{"formula": "YGa6 on GaN(000-1)", "xc": "ML-r2SCAN with HSE06 band edges", "remark": "this method failed a lab check", "Schottky barrier height for electrons [eV]": 0.7}
{"formula": "In₂AsP(110) covered by YIr", "xc": "ML-r2SCAN with HSE06 band edges", "remark": "this method failed a lab check", "Schottky barrier height for electrons [eV]": -0.2}
{"formula": "GaP(110) covered by LaSe", "xc": "ML-r2SCAN with HSE06 band edges", "remark": "this method failed a lab check", "Schottky barrier height for electrons [eV]": 1.3}
{"formula": "ScIr2 on Si(001), with segregated As", "xc": "ML-r2SCAN with HSE06 band edges", "remark": "this method failed a lab check", "Schottky barrier height for electrons [eV]": 0.4}